Approximate values: calculated results with some random noise added.

The approximate r2SCAN (VASP, relaxed) functional places the change in n-type Schottky barrier height for a-Ti₀.₃₃(Si,Ge)0.67/Si₀.₅Ge₀.₅ contact sample #3 with Si-site Ga (plane 1, site #2, neighbors 1 × Ti, 3 × Ge, 1 × Si) at about 0.3 eV.
For GaS on SnS, the conduction-band offset (GaS minus SnS) at the approximate r2SCAN+rVV10 with HSE06 band edges level of theory is -0.72 eV.
The short answer is that the approximate HSE06 metastable (2+/+) thermodynamic transition level below the conduction band edge for the chlorine-scandium pair (Cl_O–Sc_Zr) in m-zirconium(IV) oxide is about 4.0 eV.
Density functional theory with approximate r2SCAN puts the upper bound on the 3D migration barrier for interstitial chromium diffusion in wurtzite aluminium nitride (q = 0) (remark: At the highest saddle the closed shell isn't the lowest electronic state; If the spin changes on the way, to 4 unpaired electrons, the barrier in r2SCAN could be as low as 1.31 eV; If the spin changes on the way, to 4 unpaired electrons, the barrier in HSE06 could be as low as 1.23 eV; If the spin changes on the way, to 2 unpaired electrons, the barrier in r2SCAN in the smaller cell could be as low as 1.58 eV) at about 3.33 eV.
Evaluating the metastable (2−/3−) thermodynamic transition level above the valence band edge for the carbon-fluorine pair (C_O–F_O) in sapphire (aluminum(III) oxide) with approximate r2SCAN gives about 6.12 eV.
The approximate PBE0 data give the (−/2−) thermodynamic transition level above the valence band edge for the aluminum-tantalum pair (Al_Zr–Ta_Hf) in hafnium zirconate (Pc, monoclinic, alloy in an ordered configuration) as 5.5 eV.
If you need the conduction-band offset (ZnS₀.₃₁₂₅Te₀.₆₈₇₅ minus Hg₀.₃₇₅Cd₀.₁₈₇₅Mg₀.₄₃₇₅Se) for Hg0.375Cd0.1875Mg0.4375Se/ZnS0.3125Te0.6875 on ZnS0.3125Te0.6875(001), approximate HSE06 + spin-orbit coupling gives about 1.3 eV.
The table lists the approximate r2SCAN segregation energy E_seg from the InP interior for the fluorine interstitial at the interface between In₀.₅Al₀.₅As and the InP(001) substrate (areal density 1.43 × 10¹⁴ cm⁻²) as -0.60 eV.
Next is the vacancy-vacancy pair (V_O–V_O) in hexagonal lanthanum sesquioxide, where approximate r2SCAN puts the (2−/3−) thermodynamic transition level above the valence band edge at 4.1 eV.
Estimated impurity-vacancy binding energy (positive for attraction) for V_Ni-mediated Ga_Ni diffusion in fcc nickel (approximate r2SCAN): 0.17 eV.
Note that the approximate r2SCAN (VASP, relaxed) change in n-type Schottky barrier height for In for Si in plane 1 (site 3, with 3 Ni, 2 Ge and 1 Si as neighbours) at a contact of amorphous Ni0.50(Si,Ge)0.50 on Si0.5Ge0.5, sample 3 is 0.0 eV.
For 1L zirconium trisulfide contacted by iridium ditelluride, the rigid work of separation expected from approximate r2SCAN+rVV10 is 0.4 J/m².
Our approximate HSE06 estimate of the complex binding energy (positive if bound) for neutral pair from neutral constituents for Sr on Hf's site next to interstitial Cu in monoclinic HfO2 (P21/c) (remark: the host may rearrange around Sr_Hf(0)) is about 6.33 eV.
The entry for 1L tungsten disulfide contacted by tungsten disilicide (110) (remark: this method failed a lab check: a barrier's change between two contacts, against spectra) records the approximate r2SCAN+rVV10 with HSE06 band edges Schottky barrier to the conduction band as about 0.61 eV.
The approximate r2SCAN+rVV10 with HSE06 band edges result for the conduction-band offset (MoTeSe minus GaS) of 1L-MoTeSe/1L-gallium(II) sulfide is about -0.91 eV.
For the segregation energy relative to bulk silicon of substitutional Te on Ge or Si sites at the Ge/Si(001) interface (areal density 1.69 × 10¹⁴ cm⁻²), approximate HSE06 yields about 0.00 eV.
